Machine-learning estimates, not calculations

Q: What does ML-HSE06 give for Fe on Hf's site next to interstitial F in monoclinic HfO2 [P21/c]?
A: The association energy (neutral pair from neutral constituents, positive means attraction) is 0.64 eV.